Values estimated by a neural network for real and hypothetical materials (not simulated directly).

Mg2CdMo3F18 [P1] | ML-r2SCAN+U | conduction-band effective mass 25.8 mₑ
Mg3(SeO4)2(OH)2 [R-3] | ML-r2SCAN | conduction-band effective mass 0.55 mₑ
C26H24N2NiO2Rh4 [P-1] | ML-r2SCAN+rVV10 | conduction-band effective mass 6.9 mₑ
Mg5Zn4O9 [P6] | ML-r2SCAN | conduction-band effective mass 0.33 mₑ
C22H22MnP8O6S2 [P-1] | ML-r2SCAN+rVV10 | conduction-band effective mass 6.7 mₑ
Cs4Li2Mo3Br4Cl13 [Fm-3m] | ML-r2SCAN+U+rVV10 | conduction-band effective mass 6.8 mₑ
Ti3WN6 [Cmc21] | ML-r2SCAN | conduction-band effective mass 1.21 mₑ
Sb4S5Cl2 [Pnma] | ML-r2SCAN+rVV10 | conduction-band effective mass 0.61 mₑ
ErBi2O4I [P4/mmm] | ML-r2SCAN | conduction-band effective mass 0.242 mₑ
Na6Sc2P3Se12 [C2/m] | ML-r2SCAN | conduction-band effective mass 2.55 mₑ
Cs4CaMnCu2Cl12 [P1] | ML-r2SCAN | conduction-band effective mass 5.5 mₑ
HgPuH2Cl8 [P-1] | ML-r2SCAN+rVV10 | conduction-band effective mass 28 mₑ
NH4SbO2 [P2_1/c] | ML-r2SCAN+rVV10 | conduction-band effective mass 0.84 mₑ
Sr3MgCr4F20 [C222_1] | ML-r2SCAN+U | conduction-band effective mass 14.7 mₑ
C4H6FO6Tb [Cc] | ML-r2SCAN+rVV10 | conduction-band effective mass 4.8 mₑ
Ca3Ga4Se9 [Cmm2] | ML-r2SCAN | conduction-band effective mass 0.34 mₑ